Surrogate-model predictions for known or invented materials (not calculations)

[ML-DFT-r2SCAN] amorphous Y–Si–O–N (25.1 at.% Y, 16 at.% Si, 37.1 at.% O and 21.8 at.% N) (remark: a learned potential made the glass): formation energy = -2.72 eV/atom
[ML-r2SCAN with HSE06 band edges] MgCdSi2P4 in I-4, Li on Mg's site (remark: further charges may be stable): transition level above valence band (0/-1) = 0.18 eV
[ML-DFT-r2SCAN] Li2In2TeS6 in C2/m: mean electron effective mass = 0.63 electron masses
[ML-DFT-r2SCAN] AsO2 in Pnma: predicted band gap = 4.59 eV
[an ML model of the study of a defect (r2SCAN+rVV10, against HSE06's band edges, with one trapped carrier's self-interaction removed)] monoclinic CdZn2Se3 (cadmium zinc selenide) in Cc, substitutional F impurity at the Se site (remark: further charges may be stable): defect's formation energy in mid-gap, under the growth that favours it = 1.00 eV
[ML-DFT-r2SCAN] triclinic CaTiTePtO8 in P-1, (1-20) surface plane: ionization potential = 6.28 eV
[an ML model of the study of adsorption in HSE06 (starting from r2SCAN+rVV10's structures)] cubic Ti3Ag3O (titanium silver oxide) in Fd-3m, (110) surface plane: adsorption energy of S by HSE06 = -3.36 eV
[ML-DFT-r2SCAN] tetragonal CrNbO4 (chromium niobium oxide) in I41md: shear modulus = 107 GPa
[ML-DFT-r2SCAN] monoclinic CrV2S4 (chromium vanadium sulfide) in C2/m, single Cr ↔ V site swap, charge: 0: energy to exchange two nearby atoms = 0.30 eV
[ML-DFT-r2SCAN] orthorhombic Mg-Mn compound Mg3Mn5 in Pmmm, (130) surface plane: adsorption energy of CO by r2SCAN = -1.82 eV
[ML-DFT-HSE06] Fr2HfF6 in P-3m1: electronic permittivity = 2.27
[ML-DFT-r2SCAN] cubic Cu-Au-Al compound CuAuAl2 in Fm-3m: formation energy = -0.20 eV per atom
[ML-r2SCAN with HSE06's shift] amorphous Bi–Ta–W–O (26 at.% Bi, 7.1 at.% Ta, 2.5 at.% W and 64.3 at.% O) (remark: a learned potential made the glass; this method failed a lab check): predicted Tauc gap = 3.50 eV
[ML-DFT-r2SCAN] BiTa on an a-ZrO2 substrate (remark: a learned potential made the glass; this method failed a lab check): effective work function = 4.28 eV
[ML-r2SCAN+rVV10 with HSE06 band edges] ML WSi2N4 in contact with AuAl2 (111) (remark: this method failed a lab check): electron barrier = 0.97 eV
[ML-DFT-PBEsol] hexagonal Pa3TlC2 (protactinium thallium carbide) in P63/mmc: predicted band gap = 0.00 eV
[ML-r2SCAN+rVV10] amorphous Ta53Bi35La12 oxide (remark: a learned potential made the glass): density = 8.03 g/cm³
[an ML model of a dielectric-dependent hybrid + SOC] β-(AlxGa1−x)2O3 (x = 0.75)/β-(InxGa1−x)2O3 (x = 0.125) heterostructure, strained to β-Al0.5Ga1.5O3 (001) (remark: this method failed a lab check): hole barrier from the first layer into the second = -0.33 eV
[ML-r2SCAN with HSE06 band edges] ZrGe/AlN (10-10) (remark: this method failed a lab check): electron barrier = 2.35 eV
[ML-DFT-r2SCAN] monoclinic K2Cu(SO4)2·2H2O in P21/c: hole mass = 16.7 m_e
[ML-r2SCAN+U] RbGaGe3O8 in P-1: predicted band gap = 3.80 eV
[ML-r2SCAN+rVV10] 2L-AlNi2S (remark: this method failed a lab check): work of separation = 0.403 J/m²
[ML-DFT-r2SCAN] rhombohedral Ca-Au compound Ca3Au2 in R-3, single Au ↔ Ca site swap, charge: 0: energy to exchange two nearby atoms = 1.80 eV
[ML-r2SCAN and r2SCAN+rVV10] tetragonal ZnBe2Se3 (zinc beryllium selenide) in P42/mmc: static dielectric constant = 8.2